triclinic Bi2In3Lu3S12 [P1, triclinic] by ML-r²SCAN -> cohesive energy with spin-orbit coupling 4.0 eV/atom
Al5SnPd3Rh8 [C2/m] by ML-r²SCAN -> cohesive energy with spin-orbit coupling 5.2 eV/atom
tetragonal SnZr5Si2 [I4/mcm, tetragonal] by ML-r²SCAN -> cohesive energy with spin-orbit coupling 5.8 eV/atom
tetragonal Ca4GeSb4 [P42/nmc, tetragonal] by ML-r²SCAN+rVV10 -> cohesive energy with spin-orbit coupling 3.6 eV/atom
orthorhombic Sn5AuPt6 [Immm, orthorhombic] by ML-r²SCAN -> cohesive energy with spin-orbit coupling 4.5 eV/atom
monoclinic Bi4Sr3Zr [P2/c, monoclinic] by ML-r²SCAN+rVV10 -> cohesive energy with spin-orbit coupling 3.3 eV/atom
tetragonal Pd4SiLa [P4/mcc, tetragonal] by ML-r²SCAN -> cohesive energy with spin-orbit coupling 5.0 eV/atom
orthorhombic CoIrMg4La2 [Amm2, orthorhombic] by ML-r²SCAN -> cohesive energy with spin-orbit coupling 3.4 eV/atom
trigonal Cu8TiAl3 [P3m1, trigonal] by ML-r²SCAN -> cohesive energy with spin-orbit coupling 4.1 eV/atom
monoclinic ZnMnHf2BaSe7 [P2, monoclinic] by ML-r²SCAN -> cohesive energy with spin-orbit coupling 4.4 eV/atom
tetragonal Be4Te3S [P-4m2, tetragonal] by ML-r²SCAN -> cohesive energy with spin-orbit coupling 3.6 eV/atom
hexagonal ZnScSi [P63/mmc, hexagonal] by ML-r²SCAN -> cohesive energy with spin-orbit coupling 3.9 eV/atom
triclinic Ir2ZnBe4Sc2Ra2O17 [P-1, triclinic] by ML-r²SCAN -> cohesive energy with spin-orbit coupling 5.5 eV/atom
Y3RhTe [P63/m] by ML-r²SCAN+rVV10 -> cohesive energy with spin-orbit coupling 5.2 eV/atom
cubic RhAg2Cu4Mg3Sr4 [Pm-3m, cubic] by ML-r²SCAN -> cohesive energy with spin-orbit coupling 2.9 eV/atom
monoclinic Ti2TaTe6 [Cm, monoclinic] by ML-r²SCAN+rVV10 -> cohesive energy with spin-orbit coupling 4.1 eV/atom
ScPt2Ge2 [P21/c] by ML-r²SCAN -> cohesive energy with spin-orbit coupling 5.2 eV/atom
monoclinic Pt5Sn10Sc12Y18 [C2/m, monoclinic] by ML-r²SCAN -> cohesive energy with spin-orbit coupling 4.8 eV/atom
monoclinic Sn2PdF8 [P21/c, monoclinic] by ML-r²SCAN -> cohesive energy with spin-orbit coupling 3.8 eV/atom
tetragonal Al4CuPt3Y2 [P-4m2, tetragonal] by ML-r²SCAN -> cohesive energy with spin-orbit coupling 5.2 eV/atom
Hf20Os5Pd6Pt9 [P-43m] by ML-r²SCAN -> cohesive energy with spin-orbit coupling 6.6 eV/atom
monoclinic MnIn5Cu2Ge5Ir [P21/m, monoclinic] by ML-r²SCAN -> cohesive energy with spin-orbit coupling 3.4 eV/atom
tetragonal OPtIr5 [P4/mmm, tetragonal] by ML-r²SCAN -> cohesive energy with spin-orbit coupling 5.8 eV/atom
Sr8AlSn2 [C2/m] by ML-r²SCAN -> cohesive energy with spin-orbit coupling 2.5 eV/atom
orthorhombic TcPd2O6 [Aea2, orthorhombic] by ML-r²SCAN -> cohesive energy with spin-orbit coupling 4.4 eV/atom
triclinic SrB2Te2Se6 [P-1, triclinic] by ML-r²SCAN+rVV10 -> cohesive energy with spin-orbit coupling 3.7 eV/atom
ScOsAs2 [Pm] by ML-r²SCAN -> cohesive energy with spin-orbit coupling 5.0 eV/atom
Mg2TaIn3 [Cmmm] by ML-r²SCAN -> cohesive energy with spin-orbit coupling 3.0 eV/atom
hexagonal Tl2ThLi [P-6m2, hexagonal] by ML-r²SCAN -> cohesive energy with spin-orbit coupling 2.8 eV/atom
monoclinic Ba2SiTe2S2 [P21/m, monoclinic] by ML-r²SCAN+rVV10 -> cohesive energy with spin-orbit coupling 4.5 eV/atom
monoclinic Al2SbAs3 [Pm, monoclinic] by ML-r²SCAN -> cohesive energy with spin-orbit coupling 3.5 eV/atom
V4MoW3C6 [R-3m] by ML-r²SCAN -> cohesive energy with spin-orbit coupling 7.0 eV/atom